At the ML-r²SCAN level, non-crystalline Fe<sub>0.74</sub>La<sub>0.16</sub>Si<sub>0.03</sub>B<sub>0.07</sub> (remark: a learned potential made the glass; the modulus is about 15% above a fully relaxed glass's) shows a Young's modulus of 82 GPa.